Surrogate-model predictions

Compound; Symmetry; System; Method; Remark; Result
zinc-blende SiGe; -; Au in place of one Si atom next to Ga substituting for Si, an ordered alloy; ML-estimated HSE06; -; binding energy with the Fermi level at the valence band's top 0.19 eV
monoclinic HfO2; -; nearest-neighbor pair of a Na atom at an interstitial site and substitutional Se on the O sublattice; ML-predicted HSE06; -; complex binding energy, Se_O(0) + Na_i(+1) → Se_O–Na_i(+1) 0.16 eV
monoclinic ZrO2; -; Be on Zr's site next to Sr on Zr's site; ML-predicted HSE06; -; pair binding energy for a Fermi level at mid-gap -0.06 eV
diamond cubic Si; -; first-neighbour pair formed by a single Mn interstitial and the Mn_i defect; ML-estimated HSE06; -; binding energy evaluated at the valence band's top -0.04 eV
Hf0.5Zr0.5O2 in hafnia's polar orthorhombic form, with Hf and Zr in alternate (001) planes; -; F_O-Se_O complex; estimated HSE06; shallow levels aren't counted; +1/-1 charge-state transition energy above the VBM 5.09 eV
4H-SiC; -; one Ca atom in place of a host Si atom in the first coordination shell of the Cu interstitial; ML-HSE06; -; energy released by the reaction Ca_Si(-1) + Cu_i(+1) → Ca_Si–Cu_i(0) 1.32 eV
α-Al2O3; -; Na_i interstitial beside Be replacing an Al atom; estimated HSE06; shallow levels aren't counted; energy of the +2/+1 transition above the valence band top 0.44 eV
cubic diamond (C); -; N at a site normally held by C directly beside the O-on-C substitution; ML-estimated HSE06; -; binding energy (attraction positive) for N_C(0) + O_C(-1) → N_C–O_C(-1) 4.43 eV
wurtzite AlN; P63mc; 1NN complex of one N atom in an interstitial position with the Mg_Al substitutional defect; surrogate HSE06; shallow levels aren't counted; position of the -1/-2 level above the VBM 3.46 eV
α-quartz SiO2; P3221; Zr on Si's site next to interstitial vanadium (V, which isn't a vacancy); ML-HSE06; -; E_bind (Zr(Si)× + vanadiumᵢ× -> (Zr(Si)-vanadiumᵢ)×, energy released on pairing) 0.67 eV
GaN; P63mc; interstitial chlorine diffusion, wurtzite, charge +3; estimated r2SCAN; -; migration barrier 1.44 eV
crystalline InGaZnO4, with Ga and Zn ordered in rows; -; complex of one Si atom in place of a host Ga atom and S occupying one O site at nearest-neighbour separation; surrogate HSE06; -; binding energy (positive if they attract) (Fermi level at mid-gap) -0.19 eV
MgO; -; Nb interstitial, q = +2, rock-salt; surrogate HSE06; -; energy barrier for diffusion (excluding formation) 1.35 eV
zinc-blende InP; -; nearest-neighbour configuration of Se occupying one P site and B occupying one In site; ML-predicted HSE06; -; fixed-charge binding energy (q = +1) 0 eV
bulk hexagonal BN; -; 1NN complex of a single W atom replacing B with the Ag-on-B substitution; ML-predicted HSE06; -; binding energy of the neutral pair 4.77 eV
monoclinic Ga2O3; -; Nb in place of one Ga atom paired with S on the O site; surrogate HSE06; -; energy gain upon Nb_Ga(+1) + S_O(0) → Nb_Ga–S_O(+1) -0.2 eV